Surrogate-model predictions

Compound	Functional	Remark	Work of separation [J/m²]
β-NaFeO2-structured MgSiN2 (100) covered by Nb (110)	ML-estimated r2SCAN+rVV10	this method failed its lab check	2.6
P63/m Nb3Se4(11-20) on P63mc InN(10-10)	ML-estimated r2SCAN+rVV10	this method failed a lab check: work of separation	1.3
matlockite-structured BiOCl (001) covered by Cd (0001)	ML-estimated r2SCAN+rVV10	this method failed a lab check: a work of adhesion's change between two substrates	0.4
Fe2P-type Pd2Si (10-10) on a tetragonal LuVO4 (100) substrate	ML-estimated r2SCAN+rVV10	this method failed a lab check: work of separation	0.9